Properties predicted by machine learning for known or invented materials (not simulated directly).

| formula | theory | dens. [g/cm^3] |
|---|---|---|
| amorphous Si83Ti10Sc7 oxynitride with 27% N | an ML model of a learned potential | 2.6 |
| amorphous Si58Y25In17 oxynitride with 19% N | an ML model of a learned potential | 3.7 |
| amorphous As51Sc49 oxynitride with 7% N | an ML model of a learned potential | 3.9 |
| amorphous As16Ge7Se59Te18 | an ML model of a learned potential | 4.5 |